Estimated by a model fitted to DFT

ML-r²SCAN+rVV10 run on Ni(111)/Ba₂ZrS₄(001) (remark: this method failed a lab check: work of separation) finished: work of separation = 1.4 J/m²
ML-r²SCAN+rVV10 run on Ir₄Si₅(001)/monoclinic Al₂O₃(100) (remark: this method failed a lab check: work of separation) finished: work of separation = 0.6 J/m²
ML-r²SCAN+rVV10 run on C2 BaTi2O5(10-1) on P4/nmm LaCuOSe(100) finished: work of separation = 1.5 J/m²
ML-r²SCAN+rVV10 run on cubic ZnS(111)B/ε-GaSe(0001) finished: work of separation = 0.3 J/m²
ML-r²SCAN+rVV10 run on Nb₂GaC(0001)/CdGeAs₂(110) (remark: this method failed a lab check: work of separation) finished: work of separation = 3.1 J/m²
ML-r²SCAN+rVV10 run on W₂B(101)/TaVO₅(100) (remark: this method failed a lab check: work of separation) finished: work of separation = 2 J/m²
ML-r²SCAN+rVV10 run on Ba₃As₂O₈(0001)/RuGe(100) finished: work of separation = 0.6 J/m²
ML-r²SCAN+rVV10 run on CoPt(001)/Ba₃As₂O₈(011̄2) (remark: this method failed a lab check: work of separation) finished: work of separation = 0.8 J/m²
ML-r²SCAN+rVV10 run on Im-3m Nb(110) on Pbcn AlTaO4(010) (remark: this method failed a lab check: work of separation) finished: work of separation = 2 J/m²
ML-r²SCAN+rVV10 run on tetragonal MoO₂(001)/Ca₂Ge(011) (remark: this method failed a lab check: work of separation) finished: work of separation = 2 J/m²
ML-r²SCAN+rVV10 run on VIr₃(110)/TiSi₂(021) (Cmcm) finished: work of separation = 5.3 J/m²
ML-r²SCAN+rVV10 run on R-3m Pt3Te4(0001) on I4/mcm KInTe2(110) (remark: this method failed a lab check: work of separation) finished: work of separation = 0.3 J/m²